Output of a DFT surrogate for known or invented materials.

[ML-r2SCAN] InPtBa (space group P6_422, #181): real dielectric function ε1(633 nm) = -1.3
[ML-r2SCAN] Zr3Ag4Zn4 (space group Immm): real dielectric function ε1(633 nm) = -8.0
[ML-r2SCAN] Rh2Zn6TiScMg6 (space group R3m, #160): real dielectric function ε1(633 nm) = -7.5
[ML-r2SCAN] Ta2Ir4Mo (space group P-1): real dielectric function ε1(633 nm) = 9.0
[ML-r2SCAN] Sc4Y12Te3C8SeS4 (space group P-6m2, #187): real dielectric function ε1(633 nm) = 8.6
[ML-r2SCAN] Au2InBi (space group Pmmn): real dielectric function ε1(633 nm) = -19.9
[ML-r2SCAN] VTaHf (space group Fmmm, #69): real dielectric function ε1(633 nm) = -2.1
[ML-r2SCAN] NiCu3FeGa6La24 (space group C2/m, #12): real dielectric function ε1(633 nm) = -6.8
[ML-r2SCAN] SnTaTi6O (space group Pmn2_1, #31): real dielectric function ε1(633 nm) = -0.2
[ML-r2SCAN+rVV10] Au6SiBi2 (space group Immm): real dielectric function ε1(633 nm) = -11.6
[ML-r2SCAN] SrC4Tc5 (space group P4/mmm, #123): real dielectric function ε1(633 nm) = 1.8
[ML-r2SCAN] Al4OsCaSi2 (space group P4/mmm, #123): real dielectric function ε1(633 nm) = 4.7
[ML-r2SCAN] Pd5Ca6 (space group Immm, #71): real dielectric function ε1(633 nm) = -10.7
[ML-r2SCAN] ZrCaInC (space group P63mc): real dielectric function ε1(633 nm) = -1.8
[ML-r2SCAN] Al4Zn3CuSr2 (space group P-4m2, #115): real dielectric function ε1(633 nm) = -4.6
[ML-r2SCAN] In3Ga (space group Imm2): real dielectric function ε1(633 nm) = -43.8
[ML-r2SCAN] Ni5ZrHf4C3S8 (space group Imm2, #44): real dielectric function ε1(633 nm) = 8.3
[ML-r2SCAN] Gd3AlB6Ir6C2 (space group Pmm2, #25): real dielectric function ε1(633 nm) = 6.8
[ML-r2SCAN+rVV10] Bi3SnCaSb3 (space group Im-3, #204): real dielectric function ε1(633 nm) = -12.1
[ML-r2SCAN] Nb6NiIr (space group Pm-3): real dielectric function ε1(633 nm) = -7.7
[ML-r2SCAN] BaCaPdSn2 (space group P4/nmm): real dielectric function ε1(633 nm) = -2.0
[ML-r2SCAN] BaSr7SiAgAu2 (space group Amm2, #38): real dielectric function ε1(633 nm) = -4.7
[ML-r2SCAN] AlAuSn (space group C2/m, #12): real dielectric function ε1(633 nm) = -10.6
[ML-r2SCAN] Rh4V16Mn3La (space group Cmmm, #65): real dielectric function ε1(633 nm) = -3.0
[ML-r2SCAN+rVV10] Pd3FeTe8 (space group C2/m, #12): real dielectric function ε1(633 nm) = -14.3
[ML-r2SCAN] Ni5La6 (space group Immm, #71): real dielectric function ε1(633 nm) = -1.4
[ML-r2SCAN] Zn5Ir2Ca4 (space group P2/m, #10): real dielectric function ε1(633 nm) = -6.4
[ML-r2SCAN] AlVTi2 (space group P4_2/mmc, #131): real dielectric function ε1(633 nm) = 0.3
[ML-r2SCAN] ZnCu4La (space group F-43m, #216): real dielectric function ε1(633 nm) = -6.7
[ML-r2SCAN] Au4Al16Sc3Dy6 (space group Im-3m, #229): real dielectric function ε1(633 nm) = 0.4
[ML-r2SCAN] Ag3As2P (space group I4/mmm, #139): real dielectric function ε1(633 nm) = -5.9
[ML-r2SCAN] MnNiNb2 (space group I4/mmm, #139): real dielectric function ε1(633 nm) = -3.8